# Values estimated by a neural network for possibly hypothetical materials (not calculations)

When CuMnHfSe4 (Imma) is calculated with ML-DFT (r2SCAN), the Poisson ratio is 0.34.
When Cs3PN4 (Cmmm) is calculated with ML-DFT (r2SCAN), the Poisson ratio is 0.35.
When PdC2 (Pa-3) is calculated with ML-DFT (r2SCAN), the Poisson ratio is 0.36.
When AgGe3SbS8 (P-1) is calculated with ML-r²SCAN+rVV10, the Poisson ratio is 0.26.
When U2ZrO8 (Pmn2_1) is calculated with ML-DFT (r2SCAN), the Poisson ratio is 0.33.
When Sn2Pd2MoPt (Pmn2_1) is calculated with ML-DFT (r2SCAN), the Poisson ratio is 0.36.
We ran ML-DFT (r2SCAN) on RuYbGe2 (P2_1/m) and found that its Poisson ratio is 0.32.
When BiSc2Ca2P (P4/mmm) is calculated with ML-DFT (r2SCAN), the Poisson ratio is 0.23.
When AlAu2La2 (Immm) is calculated with ML-DFT (r2SCAN), the Poisson ratio is 0.38.
When Ga2Zn4As (I4_1/amd) is calculated with ML-DFT (r2SCAN), the Poisson ratio is 0.32.
When ZnHf2 (I4/mmm) is calculated with ML-DFT (r2SCAN), the Poisson ratio is 0.27.
When Ba3Ge4 (P4_2/mnm) is calculated with ML-DFT (r2SCAN), the Poisson ratio is 0.26.
When TaSnO3N (P2_1) is calculated with ML-DFT (r2SCAN), the Poisson ratio is 0.29.
We ran ML-DFT (r2SCAN) on Nb4SiC2S (P-6m2) and found that its Poisson ratio is 0.27.
We ran ML-DFT (r2SCAN) on Au5CuMg6 (Cmmm) and found that its Poisson ratio is 0.33.
We ran ML-DFT (r2SCAN) on Y2Ni3AgSi4 (P-4m2) and found that its Poisson ratio is 0.28.
We ran ML-DFT (r2SCAN) on MgCoCa6 (Amm2) and found that its Poisson ratio is 0.29.
When Al6ScLa (P4/mmm) is calculated with ML-DFT (r2SCAN), the Poisson ratio is 0.20.
We ran ML-DFT (r2SCAN) on PtPd8V2Ti10Zr2 (Fmmm) and found that its Poisson ratio is 0.35.
When C5H5ClBiNb3O2 (P2_1/c) is calculated with ML-r²SCAN+rVV10, the Poisson ratio is 0.29.
We ran ML-DFT (r2SCAN) on CaIrIn (Pnma) and found that its Poisson ratio is 0.35.
We ran ML-DFT (r2SCAN) on In4Mn2O9 (Amm2) and found that its Poisson ratio is 0.33.
We ran ML-DFT (r2SCAN) on Ca2AuY4Si3 (Pm-3m) and found that its Poisson ratio is 0.25.
We ran ML-DFT (r2SCAN) on Ir3Al (Imm2) and found that its Poisson ratio is 0.29.